Machine-learning estimates for known or invented materials:

Sr$_{2}$Mg$_{2}$O$_{4}$S (space group #9)
functional: ML-r2SCAN and HSE06
electronic dielectric constant: 3.37

CrThS$_{3}$ (space group #62)
functional: ML-r2SCAN and HSE06
electronic dielectric constant: 7.83

copper dibromide (CuBr$_{2}$) (space group #225)
functional: ML-HSE06
electronic dielectric constant: 4.99

RbCa$_{4}$Bi$_{3}$Au$_{4}$Se$_{8}$ (space group #36)
functional: ML-HSE06
electronic dielectric constant: 10.4

MnInF$_{5}$ (space group #55)
functional: ML-r2SCAN+U and HSE06
electronic dielectric constant: 2.21

MgHg2O2S (space group Cmc21)
functional: ML-HSE06
electronic dielectric constant: 5.45

AuP (space group P21/c)
functional: ML-r2SCAN
electronic dielectric constant: 14.2

SnHfS$_{4}$ (space group #10)
functional: ML-HSE06, on the structure from r2SCAN+rVV10
electronic contribution to the relative permittivity at the HSE06 level: 7.03

Ba3Sr2SnO6 (space group Pna21)
functional: ML-HSE06
electronic dielectric constant: 4.00

Ca$_{2}$ZnS$_{3}$ (space group #164)
functional: ML-r2SCAN
electronic dielectric constant: 5.43

YAgSe$_{2}$ (space group #150)
functional: ML-r2SCANh
electronic dielectric constant: 7.31

Mn$_{3}$MoO$_{8}$ (space group #13)
functional: ML-HSE06
electronic dielectric constant: 7.37

RbMnAs$_{2}$O$_{7}$ (space group #2)
functional: ML-HSE06
electronic dielectric constant: 3.07

Cd$_{3}$BeO$_{4}$ (space group #31)
functional: ML-HSE06
electronic dielectric constant: 4.23

K$_{2}$RbScCd$_{3}$O$_{6}$ (space group #2)
functional: ML-HSE06
electronic dielectric constant: 3.39

CsYbP$_{2}$O$_{7}$ (space group #14)
functional: ML-HSE06
electronic dielectric constant: 2.48

BaSrCdAsP (space group #36)
functional: ML-r2SCAN and r2SCAN+rVV10
electronic dielectric constant: 8.8

ZnNi$_{2}$F$_{6}$ (space group #136)
functional: ML-r2SCAN+U and HSE06
electronic dielectric constant: 2.38

SrGaAsO$_{5}$ (space group #15)
functional: ML-r2SCAN
electronic dielectric constant: 3.50

HfFeIrAl (space group #216)
functional: ML-r2SCAN
electronic dielectric constant: 27.9

ordered Mg$_{0.5}$Zn$_{0.5}$In$_{2}$Se$_{2}$S$_{2}$ (space group #6)
functional: ML-r2SCAN
r2SCAN-calculated ε$_{inf}$: 5.95

AgZnInTe$_{3}$ (space group #8)
functional: ML-r2SCAN
r2SCAN-calculated ε$_{inf}$: 9.2

BaCa4CdTe5S (space group P4)
functional: ML-r2SCAN
r2SCAN-calculated ε$_{inf}$: 6.31

YMoN$_{3}$ (space group #40)
functional: ML-HSE06
electronic dielectric constant: 6.86

Ba$_{2}$SrCa$_{2}$MgH$_{8}$Br$_{4}$ (space group #1)
functional: ML-r2SCAN
r2SCAN-calculated ε$_{inf}$: 3.71

LaAlTeO6 (space group P-31c)
functional: ML-HSE06
electronic dielectric constant: 3.36

PtSnO (space group Pca21)
functional: ML-HSE06
electronic dielectric constant: 12.8

MgGaAlGeN$_{4}$ (space group #144)
functional: ML-r2SCAN
r2SCAN-calculated ε$_{inf}$: 4.77

CaPb$_{3}$Te$_{4}$ (space group #65)
functional: ML-HSE06
electronic dielectric constant: 15.3

Ba2LaUS6 (space group P-1)
functional: ML-PBEsol+U, on the structure from r2SCAN
electronic dielectric constant: 6.47

Cs$_{3}$IO$_{5}$ (space group #63)
functional: ML-r2SCAN
electronic dielectric constant: 2.87

Tl$_{4}$MoF$_{7}$ (space group #12)
functional: ML-HSE06
electronic dielectric constant: 3.32